Tl (0001) on a LaInO$_{3}$ (010) substrate by ML-r2SCAN+rVV10 (remark: this method failed a lab check) -> interface separation energy 1.64 J m⁻²
In (101) on a Zr-terminated SrZrO$_{3}$ (010) substrate by ML-r2SCAN+rVV10 with HSE06 band edges -> n-type SBH 1.58 eV
Cu (001) on a Ti-terminated Ti$_{2}$AlN (0001) substrate by ML-r2SCAN+rVV10 (remark: this method failed a lab check) -> interface separation energy 4.44 J m⁻²
Ba2BiAsO6 (Fm-3m) by ML-r2SCAN -> m$_{e}$* 0.30 mₑ
La$_{3}$Ta/amorphous ZrO$_{2}$ gate stack, with 4.5 interfacial O atoms per nm² by ML-r2SCAN (remark: a learned potential made the glass; this method failed a lab check) -> WF_eff 3.49 eV
K2BaCr2O8 (R-3m), Cr and K on each other's sites, charge: 0 by ML-r2SCAN -> formation energy of a close antisite pair 6.53 eV
crystalline Hf$_{3}$TaN$_{4}$/amorphous HfSiO$_{4}$ gate stack by ML-r2SCAN (remark: a learned potential made the glass; this method failed a lab check) -> WF_eff 4.91 eV
amorphous Pt69Ga16In15 oxide by ML-r2SCAN+rVV10 (remark: a learned potential made the glass) -> E$_{form}$ -1.38 eV/atom
ZnNiF5 (Pccn) by ML-HSE06 -> estimated energy gap 3.07 eV
P$\bar{3}$m1 Ta$_{2}$C (0001) on top of R$\bar{3}$ NaBiO$_{3}$ (0001) by ML-r2SCAN+rVV10 with HSE06 band edges (remark: this method failed a lab check) -> n-type SBH -0.61 eV
tetragonal Au$_{2}$Zr$_{4}$C$_{3}$ (P4/mmm, #123) by ML-r2SCAN -> shear modulus μ 90 GPa
orthorhombic molybdenum trioxide (Pbcn, #60), substitutional Nb on the Mo site (NbMo), in the growth that favours it most by ML-r2SCAN with HSE06 band edges (remark: further charges may be stable) -> defect formation enthalpy with the Fermi energy at midgap 2.20 eV